Output of a DFT surrogate for known or invented materials:

ML-r2SCAN run on zirconium (P6_3/mmc, #194), isolated Y solute atom finished: heat of solution from its element = 0.35 eV
ML-r2SCAN+rVV10 run on I4/mmm Ba4Sb2O(001) on P3221 SiO2(10-10) (remark: this method failed a lab check) finished: work of separation = 1.92 J/m²
ML-r2SCAN run on Dy5La7 (C2/m, #12) finished: phonon-limited resistivity at 300 K = 118 μΩ cm
ML-r2SCAN run on BaMgSi2 (Pnma), Si and Ba on each other's sites, charge: 0 finished: energy to exchange two nearby atoms = 4.10 eV
ML-r2SCAN+rVV10 run on cubic NaCl(100) on cubic Ag2O(110) (remark: this method failed a lab check) finished: work of separation = 0.62 J/m²
ML-r2SCAN run on (221)-oriented Sn3Ge9Pd4 surface (Pm-3m, #221) finished: work function = 4.43 eV
ML-r2SCAN run on Ag5Li(S2O6)2Cl2 (P4/mnc, #128) finished: hole mass = 3.02 m_e
an ML model of a dielectric-dependent hybrid+SOC run on β-Al0.75In0.5Ga0.75O3/β-AlInxGa1−xO3 (x = 0.5) heterostructure, (010) orientation, at the in-plane lattice constant of β-In0.25Ga1.75O3 (remark: this method failed a lab check) finished: hole barrier from the first layer into the second = 0.09 eV
ML-r2SCAN, quasi-harmonic to first order run on Ta3Ir (Pm-3n, #223) finished: mean linear thermal expansion at 300 K by r2SCAN = 5.0 10⁻⁶/K
ML-r2SCAN run on amorphous La54Sc26Mg15Fe5 oxide (remark: a learned potential made the glass) finished: static dielectric constant = 23.0
ML-r2SCAN run on Y5As(NbO3)Se3 (P-1) finished: estimated band gap = 0.21 eV
ML-r2SCAN+rVV10 run on (120)-oriented Mg3PbO4 surface (Pmn2_1, #31) finished: ionization energy = 5.10 eV